These calculated values have been blurred a little, so none is exact.

Note on H<sub>i</sub>-Al<sub>La</sub> in hexagonal lanthanum oxide: association energy (positive means attraction) for neutral defects with approximate HSE06 is 1.7 eV.
As for cubic CdTe(110) with a trigonal ZrS<sub>2</sub>(0001) overlayer, the conduction band offset ΔE<sub>c</sub> (positive if lower in the substrate) with approximate r2SCAN+rVV10 with HSE06 band edges comes out at -0.89 eV.
For V<sub>Si</sub>-Hf<sub>Si</sub> in alpha-quartz silica (remark: the host may rearrange around Hf_Si–v_Si(-1); Hf_Si–v_Si can rearrange into a lower defect), the approximate HSE06 (−1/0) acceptor level above the valence band is about 2.3 eV.
Using approximate r2SCAN+rVV10 with HSE06 band edges, we find that the valence band offset ΔE<sub>v</sub> (positive if lower in the substrate) for monoclinic La<sub>2</sub>Si<sub>2</sub>O<sub>7</sub>(011) with an antiperovskite K<sub>3</sub>OI(100) overlayer is 1.94 eV.
Going by approximate HSE06, the metastable (0/+1) donor level below the conduction band for Be on Al's site next to a vacancy of As in zinc-blende AlAs (F-43m) should be about 2.15 eV.
For reference, the approximate HSE06 segregation energy from bulk In<sub>0.5</sub>Ga<sub>0.5</sub>P for an interfacial Ge impurity occupying the Al, Ga or In site in the In<sub>0.5</sub>Al<sub>0.5</sub>P-on-In<sub>0.5</sub>Ga<sub>0.5</sub>P(001) heterostructure (incorporated dose: 1.55x10^14 at/cm2) is about -0.06 eV.
For an orthorhombic Ir<sub>3</sub>Si<sub>4</sub>(100)/L12 ScRh<sub>3</sub>(100) junction, the approximate r2SCAN+rVV10 work of separation per unit area is 5.3 J/m².
Result for Sb_N at the AlN/GaN(0001) interface (incorporated dose: 2.85x10^14 at/cm2), approximate r²SCAN level, energy change on moving the impurity from the main interface site to the N site in the bulk of AlN: 2.08 eV.
What does approximate r2SCAN (Ansatz, on a learned potential's structure, mesh ang: 32, spin orbit: True) give for the E<sub>seg</sub> per defect of the W Σ9(114) grain boundary (structure 2) with substitutional Cl at the loose site? -2.24 eV.
For reference, the approximate r²SCAN association energy (positive means attraction) for (La<sub>Hf</sub>–V<sub>O</sub>) (q = -2) from La<sub>Hf</sub> (q = -1) + V<sub>O</sub> (q = -1) for La on Hf's site next to a vacancy of O in HfSiO4 (I41/amd) is about 0.32 eV.
Approximate HSE06 association energy (positive means attraction) for E<sub>F</sub> at the VBM for V<sub>Si</sub>-Ti<sub>Si</sub> in beta-silicon nitride (remark: Ti_Si–v_Si(0) can rearrange into a lower defect; the host may rearrange around Ti_Si–v_Si(0); Ti_Si–v_Si can rearrange into a lower defect; v_Si can rearrange into a lower defect): about 0.7 eV.
The approximate PBE0 (−4/0) transition level above the valence band for P<sub>Si</sub>-F<sub>O</sub> in zircon-type ZrSiO<sub>4</sub> (remark: some electrons of F_O–P_Si(-4) may be the host's own) is 6.98 eV.
Property: migration barrier in all three dimensions; system: Ga migration by the interstitial mechanism in Y2O3 (Ia-3, bixbyite, charge +3); approximate r²SCAN value: 1.52 eV.
At the approximate r2SCAN+rVV10 with HSE06 band edges level, the conduction band offset ΔE<sub>c</sub> (positive if lower in the bottom layer) for monolayer MoSe<sub>2</sub> stacked on monolayer BiTeBr is about 1.6 eV.
The approximate HSE06 + spin-orbit coupling prediction for the valence band offset ΔE<sub>v</sub> (positive if lower in the second layer) of the In<sub>0.6875</sub>Ga<sub>0.3125</sub>As/In<sub>0.6875</sub>Al<sub>0.3125</sub>P heterojunction on a (001) InP substrate is 0.31 eV.
